Estimates from a network trained on simulations for real and hypothetical materials.

formula, space group, case, functional, remark, result
NbBiO₄(10-1), "P2₁, no. 4", -, ML-r²SCAN, -, surface energy σ 0.74 J m-2
RhCaGe, "P2₁3, no. 198", -, ML-r²SCAN, -, free-carrier plasma frequency 3.41 eV
"SiO₂/HfO₂ (amorphous, oxide dipole layer with Ca/Sn = 75/25)", -, -, ML-r²SCAN, a learned potential made the glass; this method failed a lab check; the HfO2 is largely crystalline, threshold-voltage change (ΔV_TH) -0.691 V
monolayer PtTe2 on Sn(101), -, -, ML-r²SCAN+rVV10 with HSE06 band edges, this method failed a lab check, Φ_Bn 0.70 eV
Au₂SrF₆, "C2/c, no. 15", -, ML-r²SCAN, -, hole effective mass 13.0 m0
SrBaSiB₆Se₁₃, "R-3m, no. 166", -, ML-HSE, -, estimated band gap 2.28 eV
a-N₄₆Si₅₄ (2.717 g/cc), -, -, ML-r²SCAN, a learned potential made the glass, static relative permittivity ε_r 10.7
SnPO3F, P21/c, Sb on Sn's site, ML-r²SCAN+rVV10 with HSE06 band edges, further charges may be stable, (0/-) thermodynamic transition level above the valence band edge 3.09 eV
PaCa₂Cs₃S₆, "C2/m, no. 12", -, ML-HSE, -, estimated band gap 3.36 eV
a-Sb₃₆S₃₂Ge₁₈Te₁₄, -, -, an ML model of a learned potential, -, mass per unit volume 4.75 g/cm^3
InLa₂(001), "Pnma, no. 62", -, ML-r²SCAN, -, workfunction 2.86 eV
MnCo₂Te₆(201), "C2/m, no. 12", -, ML-r²SCAN+rVV10, -, surface energy σ 0.40 J m-2